Surrogate-model predictions

## m-HfO<sub>2</sub>, nearest-neighbor La<sub>Hf</sub>–O<sub>i</sub> pair
ML-predicted HSE06 results
association energy (positive means attraction) for La<sub>Hf</sub><sup>-1</sup> + O<sub>i</sub><sup>-2</sup> → (La<sub>Hf</sub>-O<sub>i</sub>)<sup>-3</sup>: 0.17 eV